## tetragonal ScPt₉Ir₂ [P4/mmm]
ML-r2SCAN meta-GGA results
stiffness coefficient c11: 349 GPa

## orthorhombic Cu₂HgPSe₄ [Pmn2₁]
ML-r2SCAN meta-GGA results
stiffness coefficient c11: 94 GPa

## monoclinic Y₃Ni₂Se₂ [C2/m]
ML-r²SCAN+rVV10 results
stiffness coefficient c11: 125 GPa

## orthorhombic ThAsAl [Pnma]
ML-r2SCAN meta-GGA results
stiffness coefficient c11: 149 GPa

## triclinic Tl₃Cr₃Cu₉O₁₁ [P1̄]
ML-r²SCAN+U results
stiffness coefficient c11: 82 GPa

## LaN3 [Pm-3m]
ML-r²SCAN+rVV10 results
stiffness coefficient c11: 205 GPa

## tetragonal Ti₃Ni₄Al [I4/mcm]
ML-r2SCAN meta-GGA results
stiffness coefficient c11: 252 GPa

## Al6InSn2 [Pbam]
ML-r2SCAN meta-GGA results
stiffness coefficient c11: 82 GPa